# Neural-network predictions (not calculations)

ML-r2SCAN with HSE06's shift run on amorphous (WO3)0.83(Ta2O5)0.17 (remark: a learned potential made the glass; this method failed a lab check) finished: refractive index at 633 nm = 1.946
ML-r2SCAN+rVV10 run on orthorhombic Ag7RbCs8Cl16 [Pccm, #49] finished: volume = 30.8 Å³ per atom
ML-r²SCAN run on tetragonal Si2BN [I-42d, #122], absolute temperature 300 K finished: median lifetime (heat carriers) = 35.6 ps
ML-r2SCAN+U run on orthorhombic Mn2Ca3CS2O5 [Fmm2, #42] finished: isochoric specific heat at 298 K = 0.665 J/(g K)